Crystal & Symmetry & Method & Js [T] \\
\hline
Np3Ti2MnO12 & Pm & ML-r2SCAN+U & 0.624 \\